# Estimates from a network trained on simulations

ML-DD-RSH-CAM with spin-orbit coupling run on orthorhombic Rb₃AsS₄ (space group No. 62) finished: estimated Eg = 4.8 eV
ML-r2SCAN+rVV10 run on a-Si₀.₅₂La₀.₂₅Zr₀.₂₃O₁.₂₉N₀.₃₉ (remark: a learned potential made the glass) finished: E_form = -2.9 eV/atom
ML-r2SCAN meta-GGA run on orthorhombic AlSb₃Se₆ (space group No. 62) (remark: without LO-TO splitting) finished: ω_max(Γ) = 364 cm⁻¹
ML-r2SCAN meta-GGA run on tetragonal SrZnS₂ (space group No. 127) finished: estimated Eg = 2.0 eV
an ML model of a dielectric-dependent hybrid with spin–orbit coupling run on BiGaO₃/Pb₀.₅Sr₀.₅ZrO₃ interface (substrate: NdGaO₃(001)) (remark: this method failed a lab check) finished: conduction-band offset (Sr₀.₅Pb₀.₅ZrO₃ minus BiGaO₃) = 0.9 eV
ML-r2SCAN meta-GGA run on trigonal ordered BaSi₀.₅Ge₁.₅B₂O₈ (space group No. 164) (remark: without LO-TO splitting) finished: ω_max(Γ) = 1227 cm⁻¹
an ML model of a learned potential run on a-SiO₂-Ta₂O₅-Al₂O₃ (molar ratio 58.2:26.2:15.6) finished: density = 4.1 g/cm3
ML-HSE06 hybrid DFT run on Fe2CdGeTe2Li2 (space group C2), In on Cd's site (remark: further charges may be stable) finished: (1+/0) CTL above the VBM = 1.0 eV
ML-r2SCAN+rVV10 run on Li₂O(110)/Al(001) interface (remark: this method failed a lab check) finished: interface separation energy = 1.1 J/m^2
ML-r2SCAN+rVV10 with HSE06 band edges run on Fm3̄m MgS(100) contacted by P4/mmm NbRu(111) (remark: this method failed a lab check) finished: n-type Schottky barrier = 0.9 eV
ML-r2SCAN+rVV10 run on bilayer Mg2Tl2Se5 (remark: this method failed a lab check) finished: separation energy per unit area = 0.28 J/m^2
ML-r2SCAN meta-GGA run on orthorhombic TlNa₃Se₂ (space group No. 60) finished: effective mass of electrons = 0.5 m0
ML-r2SCAN meta-GGA run on Ba2MgO3 (space group C2/c) finished: static k value = 18
ML-r2SCAN with HSE06 band edges run on film of VIr₃ on H-terminated diamond(110) (remark: this method failed a lab check) finished: n-type Schottky barrier = 4.9 eV
ML-r2SCAN+rVV10 run on rhombohedral K₄ZnBi₂ (space group No. 166) finished: hole effective mass mh* = 2.7 m0
ML-r2SCAN meta-GGA run on monoclinic Sr₂AuIn₂ (space group No. 12) finished: ħω_p = 3.1 eV
ML-r2SCAN+U+rVV10 run on monoclinic (NH₄)₂Be₂ZnF₈·6H₂O (space group No. 14) finished: estimated Eg = 6.1 eV
ML-HSE06 hybrid DFT run on tetragonal AuCaTe (space group No. 129) finished: estimated Eg = 0.0 eV
ML-r2SCAN+U run on CaYMn2O5 (space group P4/nmm), neutral Ca vacancy, Ca-rich finished: formation energy = 5.0 eV
ML-r2SCAN on a learned potential's paths run on Mn2CoSr (space group Imm2), Mn migration by the vacancy mechanism, path: the easiest finished: migration energy = 0.8 eV
ML-r2SCAN with HSE06 band edges run on film of MnAs on H-terminated diamond(001) (remark: this method failed a lab check) finished: n-type Schottky barrier = 4.9 eV
an ML model of a dielectric-dependent hybrid with spin–orbit coupling run on β-AlGaO₃/β-AlGa₀.₇₅In₀.₂₅O₃ interface (substrate: β-Al₀.₇₅Ga₁.₂₅O₃(2̄01)) (remark: this method failed a lab check) finished: valence-band offset (β-AlGaO₃ minus β-AlIn₀.₂₅Ga₀.₇₅O₃) = -0.2 eV
ML-r2SCAN+rVV10 run on 1L MoTe₂/HfTe₂ interface finished: unrelaxed work of separation W_sep = 0.3 J/m^2
ML-HSE06 with spin–orbit coupling run on Ga₀.₄₃₇₅In₀.₅₆₂₅As/GaP interface (substrate: Ge(110)) (remark: this method failed a lab check) finished: valence-band offset (In₀.₅₆₂₅Ga₀.₄₃₇₅As minus GaP) = 0.6 eV